The ML-estimated polycrystalline Poisson's ratio of SrAl4Co equals 0.14.